tetragonal Na4CdOF4 [P4/nmm, tetragonal], (101)-oriented surface by ML-r²SCAN+D4 => specific surface energy 0.53 J m-2
ScZrPdZn [P4mm], (110) surface by ML-DFT-r2SCAN => specific surface energy 1.51 J m-2
monoclinic Zr2Mo3Ge4 [P2_1/c, monoclinic], (011)-oriented surface by ML-DFT-r2SCAN => specific surface energy 1.72 J m-2
orthorhombic La5Ca2As [Pbam, orthorhombic], (211)-oriented surface by ML-r²SCAN+rVV10 => specific surface energy 0.81 J m-2
monoclinic Ca11ThC24 [Pm, monoclinic], (13-1)-oriented surface by ML-DFT-r2SCAN => specific surface energy 0.73 J m-2
tetragonal Sc4ZrC5 [I4/m, tetragonal], (310)-oriented surface by ML-DFT-PBEsol => specific surface energy 1.47 J m-2
orthorhombic CaAg3 [Cmcm, orthorhombic], (132)-oriented surface by ML-DFT-r2SCAN => specific surface energy 0.79 J m-2
triclinic YMg3V4O12 [P1, triclinic], (01-1)-oriented surface by ML-DFT-r2SCAN => specific surface energy 1.31 J m-2
monoclinic ZnAl3GeN5 [Cm, monoclinic], (11-2)-oriented surface by ML-DFT-r2SCAN => specific surface energy 2.24 J m-2
orthorhombic NaSbTeO6 [Imma, orthorhombic], (101)-oriented surface by ML-DFT-r2SCAN => specific surface energy 1.21 J m-2
MoSc7 [Fm-3m], (311) surface by ML-DFT-r2SCAN => specific surface energy 1.26 J m-2
ThMoSi2 [Pnma], (001) surface by ML-DFT-r2SCAN => specific surface energy 1.68 J m-2